Estimates from a network trained on simulations (not calculations):

compound; symmetry; system; method; remark; result
LiP5; Pna2_1; (001) slab; ML-BEEF-vdW, on RPBE's structures; -; ΔE_ads of H* (DFT, BEEF-vdW) 0.55 eV
Rh (elemental rhodium); Fm-3m; dilute Ba impurity; ML-r2SCAN meta-GGA; -; dissolution energy from the elemental solute 4.06 eV
Si0.25Ge0.75/Si0.9375Sn0.0625 heterojunction (substrate: Si0.5Ge0.5(001)); -; -; ML-HSE06 with spin–orbit coupling; this method failed a lab check; CBO (Si0.9375Sn0.0625 relative to Si0.25Ge0.75) -0.46 eV
YPd3Ba2; Cmmm; -; ML-r2SCAN meta-GGA; -; formation energy -0.63 eV per atom